Zn(0001)/ZnO(10−10) stack
functional: ML-r2SCAN+rVV10 with HSE06 band edges
Schottky barrier to the conduction band: 0.03 eV

CuZn(110)/ScPO4(100) stack
functional: ML-r2SCAN+rVV10 with HSE06 band edges
Schottky barrier to the conduction band: 2.04 eV

Re(0001)/BaF2(110) stack
functional: ML-r2SCAN+rVV10 with HSE06 band edges
Schottky barrier to the conduction band: 3.41 eV

Au(001)/Sn-terminated CaSnO3(010) stack
functional: ML-r2SCAN+rVV10 with HSE06 band edges
Schottky barrier to the conduction band: 1.85 eV

Cu3Au(111)/LiAlO2(100) stack
functional: ML-r2SCAN+rVV10 with HSE06 band edges
Schottky barrier to the conduction band: 2.71 eV

Mo(110)/PbWO4(101) stack
functional: ML-r2SCAN+rVV10 with HSE06 band edges
Schottky barrier to the conduction band: 1.41 eV

Ni(001)/corundum-type Ga2O3(01−12) stack
functional: ML-r2SCAN+rVV10 with HSE06 band edges
Schottky barrier to the conduction band: 1.41 eV

Bi(0001)/Zr-terminated SrZrO3(101) stack
functional: ML-r2SCAN+rVV10 with HSE06 band edges
Schottky barrier to the conduction band: 2.61 eV

AgMg(110)/MgF2(110) stack
functional: ML-r2SCAN+rVV10 with HSE06 band edges
Schottky barrier to the conduction band: 2.11 eV

Al3Sc(111) on Ca-ended CaSnO3(010) (orthorhombic perovskite structure)
functional: ML-r2SCAN+rVV10 with HSE06 band edges
Schottky barrier to the conduction band: 0.03 eV

In(101)/La2O3(0001) stack
functional: ML-r2SCAN+rVV10 with HSE06 band edges
Schottky barrier to the conduction band: 1.86 eV

Fe(110)/NaTaO3(010) stack
functional: ML-r2SCAN+rVV10 with HSE06 band edges
Schottky barrier to the conduction band: 0.16 eV

Pd(111)/rutile-type GeO2(100) stack
functional: ML-r2SCAN+rVV10 with HSE06 band edges
Schottky barrier to the conduction band: 0.00 eV

W(110) on SrO-ended SrTiO3(001) (cubic perovskite structure)
functional: ML-r2SCAN+rVV10 with HSE06 band edges
Schottky barrier to the conduction band: 0.05 eV

TiN(001)/BaO-terminated BaSnO3(001) stack
functional: ML-r2SCAN+rVV10 with HSE06 band edges
Schottky barrier to the conduction band: -0.74 eV

Rh(111)/Li-terminated LiAlO2(101) stack
functional: ML-r2SCAN+rVV10 with HSE06 band edges
Schottky barrier to the conduction band: 3.00 eV